Estimates, from a fitted model

# ML-estimated energy gap [eV]; ML-estimated melting point T_m [K]; ML-estimated bulk modulus B [GPa]; ML-estimated Debye temperature θ_D [kelvin]
Sr3CrCl6 | 2.50 1100 33.3 242
TiSiRu1.99Fe0.01 (#225) | 0.22 2300 256 543
Eu3Sb4S8.95Te0.05 | 1.24 1100 38.4 218
CsB3S5 | 3.49 870 17.5 233
Tl0.01TeSn0.99 | 0.23 1100 38.0 201
Ba4.85Sr0.15Ti4O13 | 3.38 1800 114 384
Bi3FeMo1.5S0.5O12 | 2.34 1100 68 280
Ge0.51TePb0.49 | 0.49 820 31.4 151
Sm(InS2)3 | 1.11 1300 71 270
CaAs2H12O12 | 5.57 580 31.3 373
NiAl2Se2S2 | 1.39 1400 39.8 260
Eu0.1Gd0.9F3 | 7.19 1400 93 343
Zr2Fe2RhCl15 | 2.14 710 13.8 191
Rb0.25Cs0.75YCdSe3 | 2.51 1400 25.4 173
Pr0.01Ca0.99MnO3 | 1.48 2000 178 632
Hf0.55Ti0.45S2 | 1.09 1500 39.8 260
SrLi2SiSe4 | 3.29 1300 38.8 249
Pb0.73Sr0.27Se | 0.96 1300 49.0 187
MnGaSe | 1.83 1200 51 250
TeEu25O39 | 3.83 2300 136 351
Sm4Ge(SeO)4 (#12) | 1.61 1700 87 280
KHgP | 0.47 890 33.1 200
ZnTePdS6 | 1.29 780 34.7 247
Fe(PCS)2 | 1.80 840 30.9 334